Surrogate-model predictions

Y on Al's site next to interstitial F in α-Al2O3 in R-3c was studied in ML-estimated HSE (remark: shallow levels aren't counted), where its transition level below conduction band (+2/+1) equals 8.09 eV.
F on O's site next to I on O's site in monoclinic HfO2 in P21/c was studied in ML-estimated HSE (remark: shallow levels aren't counted), where its transition level above valence band (+8/+6) equals 0.13 eV.
Within surrogate HSE, Hf on In's site next to P on In's site in bixbyite In2O3 in Ia-3 is found to have a binding energy (positive if they attract) (Fermi level at mid-gap) of -0.25 eV.
Within surrogate HSE, a Hf–F defect pair (HfBe–FO) in wurtzite beryllium monoxide in #186 is found to have a binding energy (positive if they attract) (F_O(-1) + Hf_Be(0) → F_O–Hf_Be(-1)) of 3.52 eV.
Within ML-predicted HSE, a Si–Na defect pair (SiAs–NaGa) in gallium monoarsenide is found to have a binding energy (positive if they attract) (Na_Ga(0) + Si_As(-1) → Na_Ga–Si_As(-1)) of 0.43 eV.
Within ML-predicted HSE, O on C's site next to Zn on C's site in C in Fd-3m is found to have a binding energy (positive if they attract) (between neutral defects) of 5.76 eV.
Within ML-predicted HSE, a vacancy–Na defect pair (VZr–NaSi) in zircon (ZrSiO4) is found to have a binding energy (positive if they attract) (between neutral defects) of 3.26 eV.
C interstitial migration in aluminium nitride (q=0) was studied in ML-predicted r²SCAN, where its migration barrier equals 1.83 eV.
Sc on Zn's site next to a vacancy of Zn in InGaZnO4 in P2/m (an ordered alloy) was studied in surrogate HSE, where its binding energy (positive if they attract) (Fermi level at the conduction band's bottom) equals 0.95 eV.
Within ML-predicted HSE, W on Cu's site next to Zr on Cu's site in Cu2O in Pn-3m is found to have a binding energy (positive if they attract) (W_Cu(0) + Zr_Cu(0) → W_Cu–Zr_Cu(0)) of 0.7 eV.
Within ML-predicted r²SCAN, P migration by the interstitial mechanism in MoS2 in P63/mmc (bulk 2H, charge +5) is found to have a migration barrier of 1.73 eV.
Within ML-estimated HSE, a Ti–Nb defect pair (TiSi–NbSi) in beta-trisilicon tetranitride (remark: shallow levels aren't counted) is found to have a transition level above valence band (-2/-3) of 5.63 eV.
Within surrogate HSE, F on O's site next to Mo on Ti's site in rutile TiO2 in P42/mnm (remark: shallow levels aren't counted) is found to have a transition level above valence band (+3/+2) of 2.29 eV.
A Hf–Ca defect pair (HfGe–CaGe) in hexagonal germanium(IV) oxide was studied in estimated HSE (remark: shallow levels aren't counted), where its transition level above valence band (+1/0) equals 0.85 eV.
Al on Zn's site next to interstitial Cr in zinc-blende ZnS in F-43m was studied in ML-HSE (remark: shallow levels aren't counted), where its transition level above valence band (+1/0) equals 2.74 eV.
Within ML-estimated HSE, Mn on B's site next to P on N's site in BN in F-43m (remark: shallow levels aren't counted) is found to have a transition level above valence band (0/-1) of 3.39 eV.
A Sb–Bi defect pair (SbSi–BiC) in 3C-carborundum was studied in ML-HSE, where its binding energy (positive if they attract) (Bi_C(0) + Sb_Si(+1) → Bi_C–Sb_Si(+1)) equals -0.1 eV.
A Lu–C defect pair (LuGe–CSi) in zinc blende SiGe (an ordered alloy) was studied in ML-estimated HSE (remark: shallow levels aren't counted), where its transition level above valence band (0/-1) equals 0.28 eV.
Within ML-predicted HSE, an O–Li defect pair (O(i)–Li(Ga)) in beta-gallium sesquioxide is found to have a binding energy (positive if they attract) (Li_Ga(-2) + O_i(-2) → Li_Ga–O_i(-4)) of -1.02 eV.
A Li–Ga defect pair (LiSn–GaO) in tetragonal rutile tin(IV) oxide was studied in ML-predicted HSE, where its binding energy (positive if they attract) (Ga_O(+3) + Li_Sn(-3) → Ga_O–Li_Sn(0)) equals 5.12 eV.
B on Zr's site next to F on O's site in HfZrO4 in Pc (an ordered alloy) was studied in ML-predicted HSE, where its binding energy (positive if they attract) (B_Zr(-2) + F_O(0) → B_Zr–F_O(-2)) equals 1.09 eV.
A La–Cl defect pair (LaZn–ClTe) in zinc telluride was studied in ML-HSE, where its binding energy (positive if they attract) (Cl_Te(+1) + La_Zn(+1) → Cl_Te–La_Zn(+2)) equals 0.08 eV.
A Zr–P defect pair (ZrCa–PCa) in fluorite calcium difluoride was studied in ML-estimated HSE, where its binding energy (positive if they attract) (P_Ca(-1) + Zr_Ca(+2) → P_Ca–Zr_Ca(+1)) equals 1.65 eV.
Sb interstitial migration in zinc monoselenide (q=+1) was studied in estimated r²SCAN, where its migration barrier equals 0.73 eV.
Within ML-estimated r²SCAN, Ag interstitial migration in scandium sesquioxide in #206 (bixbyite, q=+2) is found to have a migration barrier of 1.48 eV.
A W–Ga defect pair (WB–GaAs) in cubic boron monoarsenide was studied in surrogate HSE (remark: shallow levels aren't counted), where its transition level above valence band (0/-1) equals 1.47 eV.
A N–Te defect pair (N(i)–Te(O)) in monoclinic zirconium(IV) oxide in #14 was studied in ML-predicted HSE, where its binding energy (positive if they attract) (Te_O(+4) + N_i(+2) → Te_O–N_i(+6)) equals -0.54 eV.
P on O's site next to Y on Si's site in HfSiO4 in I41/amd was studied in surrogate HSE (remark: shallow levels aren't counted), where its transition level above valence band (+2/0) equals 2.77 eV.
A F–Zn defect pair (F(i)–Zn(Si)) in quartz (silicon(IV) oxide) in #154 was studied in ML-HSE (remark: shallow levels aren't counted), where its transition level above valence band (0/-1) equals 1.38 eV.
An I–Ag defect pair (ISi–AgSi) in elemental silicon was studied in ML-predicted HSE (remark: shallow levels aren't counted), where its transition level above valence band (+2/+1) equals 0.22 eV.
Mg on Ga's site next to Re on Ga's site in wurtzite GaN in P63mc was studied in ML-predicted HSE (remark: shallow levels aren't counted), where its transition level above valence band (+2/+1) equals 1.1 eV.
Within estimated HSE, a Zn–C defect pair (ZnSi–CO) in sinoite (disilicon dinitride oxide) is found to have a binding energy (positive if they attract) (C_O(+1) + Zn_Si(+1) → C_O–Zn_Si(+2)) of 3.77 eV.